crystal  space group  theory  interband ε2 (1.25 eV)
BaGaRhSr  R3m  ML-r2SCAN+rVV10  15.5
Bi$_2$CuPdSr  I-4m2  ML-r²SCAN  18.5
RuTa$_2$WY  I-4m2  ML-r²SCAN  26.3
B$_2$Mo$_2$Rh  Cmmm  ML-r²SCAN  40.9
AsSeTm  Pnma  ML-r²SCAN  20.3
CaLuRu$_2$  Fm-3m  ML-r²SCAN  14.4
Ca14ThCu7Si2Ni16  Pmma  ML-r²SCAN  26.0
Cu2Sc5  C2/m  ML-r²SCAN  29.0
NaIn4As3  R-3m  ML-r2SCAN+rVV10  3.72
AgCu$_2$Mg$_3$Y$_3$  P-62m  ML-r²SCAN  22.7
AgMg$_2$Rh$_3$  P-3m1  ML-r²SCAN  18.8
Fe$_4$GeIn$_4$Sc$_8$Zn$_3$  P4/nmm  ML-r²SCAN  27.7
Al$_4$Ba$_3$Zn$_4$  Immm  ML-r²SCAN  21.7
CuNb3W2Mo6  P63mc  ML-r²SCAN  49.3
C$_6$OTa$_3$Ti$_5$V  P-6m2  ML-r²SCAN  32.2
Ba2Ca2La2Cu9Ag9  P-3m1  ML-r²SCAN  25.8
LaMg$_2$Rh$_4$Zn  R-3m  ML-r²SCAN  28.8
AsAuBi  P2$_1$3  ML-r2SCAN+rVV10  37.3
BNb$_4$Te$_8$  P-42$_1$m  ML-r2SCAN+rVV10  9.3
Ba$_4$LaNiPd$_8$Y$_2$  R3m  ML-r²SCAN  22.0
As$_7$Au$_{15}$B$_2$MoSn$_7$  P3m1  ML-r²SCAN  41.1
GeLuMo  Cmcm  ML-r²SCAN  23.7
MnRhRuTa  F-43m  ML-r²SCAN  30.4
CaAg6Sb2  P4/mmm  ML-r²SCAN  18.4